Neither calculated nor measured, every value below is a machine-learned model's estimate of what the named method would find. Some random noise has been added.

With the estimated HSE06 functional, the defect binding energy (pair and separate parts all uncharged, positive means bound) for a single Li interstitial and Se on the N sublattice in adjacent positions in the wurtzite AlN lattice works out to about 0.08 eV.
Note on the Sn(100)/TiN(001) (rock salt structure) interface after the addition of an amount of S equivalent to 1 ML (remark: not checked against measurements): film-substrate work of separation (including relaxation, with the impurity remaining on the surface where it is more stable) with estimated r2SCAN is 0.75 J/m².
The binding energy (cost of moving the two defects far apart, all species neutral) that estimated HSE06 assigns to the first-neighbour pair formed by one N atom in place of a host P atom and the Ga monovacancy in GaP is 0.5 eV.
Going by estimated r2SCAN, the dopant segregation energy for a single Sc interstitial at the Si(110) face beneath a layer of HfGe (FeB type) (remark: an idealized interface) should be -2.6 eV.
Within the estimated r2SCAN approximation, the interfacial segregation energy (energy at the preferred interface site, taking the semiconductor interior as zero) for a single Pt interstitial at the interface of amorphous Al0.6Ti0.4O1.7 on Si(001) (remark: an idealized interface; a learned potential made the glass) takes the value -0.44 eV.
The short answer is that the estimated r2SCAN+rVV10 relaxed film-substrate work of separation for W(110) in contact with Ga2O3(100) (β-gallia structure) across an interface containing 0.60 ML of Zr (remark: this method failed a lab check: a work of adhesion's change between two substrates) is 2.95 J/m2.
Estimated HSE06 predicts the association energy (energy released on pairing, with all species neutral) for an interstitial Nb atom taken up by a vacancy on the O sublattice in rutile TiO2 to be -0.4 eV.
Result for the Se-on-Si substitution in the interfacial region of V (bcc)/SiGe(001) (remark: an idealized interface), estimated r2SCAN level, interface segregation energy: -3.0 eV.
The estimated HSE06 prediction for the binding energy (energy released when two neutral defects form a neutral pair) of Cd at a site normally held by Ga and interstitial Fe on neighbouring sites in InGaAs2 is about 1.2 eV.
Within the estimated r2SCAN approximation, the relaxed film-substrate work of separation for a layer of Cu(111) on a substrate of CrB-type VB(101) with F at 13.3 atoms per nm² sandwiched between them (remark: not checked against measurements) takes the value 0.3 J/m².
In this work, the association energy (energy released on pairing, with all species neutral) for substitutional Sb on the O site with P occupying one Zr site as its nearest neighbour in monoclinic ZrO2 at the estimated HSE06 level is 4.6 eV.
The value we adopt for the estimated HSE06 binding energy (separated minus paired, all defects neutral) of the Au_i defect in the first coordination shell of the Mg-on-Hf substitution in polar orthorhombic HfO2 is 3.0 eV.
We report the estimated r2SCAN segregation energy (energy change on moving the dopant from inside the semiconductor to its most stable interface site) for an interface between GdSi (FeB type) and Ge(110) containing the B-on-Ge substitution (remark: an idealized interface) as -1.2 eV.
